{"compound": "amorphous Zr11Se50Te39", "method": "ML-r²SCAN+rVV10", "remark": "a learned potential made the glass", "tensile modulus [GPa]": 19.6}
{"compound": "HgAlPSe", "space_group": "Pmn2₁, #31", "method": "ML-r2SCAN", "bulk modulus B_0 [GPa]": 66}
{"compound": "glassy 58TiO₂-42SiO₂ (mol%)", "method": "ML-r²SCAN with HSE06's shift", "remark": "a learned potential made the glass; this method failed a lab check", "estimated band gap energy by the Tauc method [eV]": 4.40}
{"compound": "B₂Ir₆Pd₁₂W", "space_group": "P6̄m2, #187", "method": "ML-r2SCAN", "bulk modulus B_0 [GPa]": 245}
{"compound": "rhombohedral Bi₂GeTe₄ (0001)/cubic BaS (100) junction", "method": "ML-r²SCAN+rVV10", "remark": "this method failed a lab check", "work of separation [J m⁻²]": 0.32}
{"compound": "LaSi/GaN (101̄0) metal-semiconductor junction", "method": "ML-r²SCAN with HSE06 band edges", "remark": "this method failed a lab check", "barrier height Φ_Bn [eV]": 0.92}
{"compound": "glassy Ag₄₅Si₃₁Te₁₉Se₅", "method": "ML-r²SCAN+rVV10", "remark": "a learned potential made the glass", "tensile modulus [GPa]": 47.4}
{"compound": "calcium hafnium nickel antimonide CaHfNi₂Sb₂", "space_group": "P4̄m2, #115", "method": "ML-r2SCAN", "G [GPa]": 63}
{"compound": "glassy 78La₂O₃-22Na₂O (mol%)", "method": "ML-r²SCAN+rVV10", "remark": "a learned potential made the glass", "tensile modulus [GPa]": 66}
{"compound": "tetragonal AlInAs₂ (100) [zincblende (110)] on monoclinic Y₂MoO₆ (110)", "method": "ML-r²SCAN+rVV10 with HSE06 band edges", "VBO (AlInAs₂ relative to Y₂MoO₆) [eV]": 2.54}
{"compound": "glassy Ga₂₀As₅Se₆₇S₈", "method": "ML-HSE06", "remark": "a learned potential made the glass", "estimated band gap excluding tail states [eV]": 1.86}
{"compound": "interface between crystalline TiZrN₂ and a-HfSiO₄", "method": "ML-r2SCAN", "remark": "a learned potential made the glass; this method failed a lab check", "effective work function [eV]": 3.78}
{"compound": "Al3Sc(111) on WC-ended W2C(110) (ζ-Fe2N structure)", "method": "ML-r²SCAN+rVV10", "remark": "this method failed a lab check", "work of separation [J m⁻²]": 3.63}
{"compound": "intermetallic Al₂Zn₃Cd₂Co", "space_group": "R3̄m, #166", "method": "ML-r2SCAN", "ρ(300 K) [μΩ cm]": 14.3}
{"compound": "scandium hafnium zirconium nitride Sc₃Hf₂ZrN₆", "space_group": "C2/m, #12", "method": "ML-r2SCAN", "E_form [eV/atom]": -2.11}
{"compound": "Sr₂Te₃O₈", "space_group": "C2/c, #15", "system": "point defect Hᵢ", "method": "an ML model of the study of a defect (r²SCAN, against HSE06's band edges)", "remark": "further charges may be stable", "E_form (mid-gap Fermi level, growth conditions favoring the defect) [eV]": 0.56}
{"compound": "intermetallic LaGaSn", "space_group": "Cmcm, #63", "method": "ML-PBEsol+SOC", "ρ(300 K) [μΩ cm]": 38.1}
{"compound": "BePd/c-BN (110) metal-semiconductor junction", "method": "ML-r²SCAN with HSE06 band edges", "remark": "this method failed a lab check", "barrier height Φ_Bn [eV]": 2.69}
{"compound": "P63/mmc V2AlC(0001) on P21/c La2SiO5(010)", "method": "ML-r²SCAN+rVV10 with HSE06 band edges", "remark": "this method failed a lab check", "barrier height Φ_Bn [eV]": 1.87}
{"compound": "Cr4RhIr3", "space_group": "Pmma", "method": "ML-r2SCAN", "E_form [eV/atom]": -0.21}
{"compound": "thallium indium telluride TlIn₃Te₅", "space_group": "R32, #155", "method": "ML-r²SCAN+rVV10", "m_h [m_0]": 0.86}
{"compound": "orthorhombic ThS₂ (001) on trigonal SrMg₂Sb₂ (101̄1)", "method": "ML-r²SCAN+rVV10 with HSE06 band edges", "VBO (ThS₂ relative to SrMg₂Sb₂) [eV]": -1.24}
{"compound": "hexagonal MoS₂ (0001)/orthorhombic TiSi (210) junction, fit 4", "method": "ML-r²SCAN+rVV10", "remark": "this method failed a lab check", "work of separation [J m⁻²]": 0.58}
{"compound": "LiLa3As2Se2", "space_group": "P-4m2", "system": "(001) surface", "method": "ML-r²SCAN+rVV10", "IP [eV]": 4.46}